Surrogate-model predictions

According to estimated HSE, the complex formed by lutetium incorporated on the silicon sublattice and aluminum incorporated on the silicon sublattice in 4H-SiC has an E_b (energy cost of separating the pair) for Al_Si⁻¹ + Lu_Si⁻¹ ⇌ (Al_Si-Lu_Si)⁻² of -0.45 eV.
At the ML-estimated HSE level, the complex formed by tungsten incorporated on the hafnium sublattice and beryllium incorporated on the hafnium sublattice in ferroelectric orthorhombic HfO2 shows an E_b (energy cost of separating the pair) for Be_Hf⁻² + W_Hf⁰ ⇌ (Be_Hf-W_Hf)⁻² of 0.19 eV.